A fitted model's guesses for possibly hypothetical materials (not calculations):

[ML-r2SCAN+rVV10] tetragonal BaTiO3(100)/monoclinic Gd3BiO3(100), coincidence cell 2 (remark: this method failed a lab check): work of separation (WoS) = 1.87 J m⁻²
[ML-r2SCAN+rVV10] trigonal PtSe2(0001)/hexagonal MoTe2(0001) (remark: this method failed a lab check): work of separation (WoS) = 0.34 J m⁻²
[ML-r2SCAN+rVV10] trigonal CaI2(0001)/tetragonal ZrSiO4(100) (remark: this method failed a lab check): work of separation (WoS) = 0.26 J m⁻²
[ML-r2SCAN+rVV10] cubic Yb(110)/monoclinic NbSe3(001) (remark: this method failed a lab check): work of separation (WoS) = 2.83 J m⁻²
[ML-r2SCAN+rVV10] tetragonal Sr2TiO4(110)/tetragonal Cu2CdGeSe4(103) (remark: this method failed a lab check): work of separation (WoS) = 0.83 J m⁻²
[ML-r2SCAN+rVV10] cubic LaSe(100)/rhombohedral Sb2Te3(0001) (remark: this method failed a lab check): work of separation (WoS) = 0.93 J m⁻²
[ML-r2SCAN+rVV10] cubic Pt(111)/hexagonal MnAs(10-10) (remark: this method failed a lab check): work of separation (WoS) = 2.86 J m⁻²
[ML-r2SCAN+rVV10] rhombohedral Ba2NF(10-14)/cubic CaF2(110) (remark: this method failed a lab check): work of separation (WoS) = 0.96 J m⁻²
[ML-r2SCAN+rVV10] Pmn21 Cu2ZnSiS4(010) on R-3m Bi2Se3(0001), fit 2 (remark: this method failed a lab check): work of separation (WoS) = 0.29 J m⁻²
[ML-r2SCAN+rVV10] cubic LaPt2(100)/orthorhombic CoAsS(010) (remark: this method failed a lab check): work of separation (WoS) = 2.19 J m⁻²
[ML-r2SCAN+rVV10] hexagonal Pt2Ge(10-11)/trigonal CaI2(0001) (remark: this method failed a lab check): work of separation (WoS) = 0.33 J m⁻²
[ML-r2SCAN+rVV10] cubic Pb(111)/cubic InSb(111)A (remark: this method failed a lab check): work of separation (WoS) = 0.78 J m⁻²
[ML-r2SCAN+rVV10] C2/c SrSiO3(10-1) on R-3m Sb2Te2Se(0001) (remark: this method failed a lab check): work of separation (WoS) = 0.25 J m⁻²
[ML-r2SCAN+rVV10] orthorhombic ScAlO3(001)/orthorhombic WO3(100) (remark: this method failed a lab check): work of separation (WoS) = 0.82 J m⁻²
[ML-r2SCAN+rVV10] cubic BP(110)/tetragonal La2O2Te(103) (remark: this method failed a lab check): work of separation (WoS) = 0.81 J m⁻²
[ML-r2SCAN+rVV10] tetragonal In(110)/trigonal ThCu2P2(0001) (remark: this method failed a lab check): work of separation (WoS) = 1.06 J m⁻²
[ML-r2SCAN+rVV10] P21/c Pd7Se2(001) on Fm-3m TiN(100) (remark: this method failed a lab check): work of separation (WoS) = 1.99 J m⁻²
[ML-r2SCAN+rVV10] R3m MoS2(0001) on Fm-3m SrSe(100) (remark: this method failed a lab check): work of separation (WoS) = 0.35 J m⁻²
[ML-r2SCAN+rVV10] cubic V(100)/hexagonal SrIn2P2(10-10) (remark: this method failed a lab check): work of separation (WoS) = 1.92 J m⁻²
[ML-r2SCAN+rVV10] InSe(0001) [P63/mmc]/cubic Ni(111) (remark: this method failed a lab check): work of separation (WoS) = 1.10 J m⁻²
[ML-r2SCAN+rVV10] hexagonal RhTe(10-11)/cubic BaS(100) (remark: this method failed a lab check): work of separation (WoS) = 0.77 J m⁻²
[ML-r2SCAN+rVV10] cubic ThSe(100)/rhombohedral GaGeTe(0001) (remark: this method failed a lab check): work of separation (WoS) = 0.67 J m⁻²
[ML-r2SCAN+rVV10] cubic LaN(100)/monoclinic V2O5(001), coincidence cell 2 (remark: this method failed a lab check): work of separation (WoS) = 1.35 J m⁻²
[ML-r2SCAN+rVV10] orthorhombic CaSnO3(010)/cubic CoAl2O4(100), coincidence cell 2 (remark: this method failed a lab check): work of separation (WoS) = 2.68 J m⁻²
[ML-r2SCAN+rVV10] tetragonal CuPN2(110)/cubic FeSi(100) (remark: this method failed a lab check): work of separation (WoS) = 2.71 J m⁻²
[ML-r2SCAN+rVV10] hexagonal AlTi4N3(0001)/hexagonal MoS2(0001) (remark: this method failed a lab check): work of separation (WoS) = 2.43 J m⁻²
[ML-r2SCAN+rVV10] orthorhombic Ag3Sn(100)/tetragonal SnO2(100) (remark: this method failed a lab check): work of separation (WoS) = 1.00 J m⁻²
[ML-r2SCAN+rVV10] tetragonal BaO2(110)/cubic PbSe(100) (remark: this method failed a lab check): work of separation (WoS) = 0.52 J m⁻²
[ML-r2SCAN+rVV10] orthorhombic V3B4(001)/hexagonal WSe2(0001) (remark: this method failed a lab check): work of separation (WoS) = 1.42 J m⁻²
[ML-r2SCAN+rVV10] orthorhombic Ge2ON2(110)/cubic Si(100), coincidence cell 4 (remark: this method failed a lab check): work of separation (WoS) = 2.19 J m⁻²
[ML-r2SCAN+rVV10] cubic Li2O(111)/rhombohedral CaPtF6(01-12) (remark: this method failed a lab check): work of separation (WoS) = 0.56 J m⁻²
[ML-r2SCAN+rVV10] tetragonal RuIn3(001)/trigonal ZrTe2(0001) (remark: this method failed a lab check): work of separation (WoS) = 0.78 J m⁻²